Estimates, from a fitted model

Columns: ML-estimated band gap [eV]; ML-estimated highest phonon frequency [cm-1]; ML-estimated formation energy [eV/atom]; ML-estimated Debye temperature Θ_D [kelvin]; ML-estimated average volume per atom [Å³ per atom]
RbLa0.42Bi0.42H3 is 1.96 1523 -0.38 192 19.50
monoclinic La₂CoReO₆ [#14] is 0.82 686 -2.73 345 12.56
Fe₄V₂O₉ is 0.95 737 -1.96 481 10.96
Er₀.₃Bi₃.₇Cl₃IO₄ is 2.17 534 -1.40 181 20.6
FeGdTeO is 1.19 487 -1.89 225 19.33
CuIn₀.₅Al₀.₅Se₂ is 1.65 361 -0.65 246 22.9
tetragonal RbB₃P₂S₁₀ [#88] is 3.47 908 -0.59 233 22.6
Sc₂PdSe₅ is 0.67 280 -1.28 229 22.2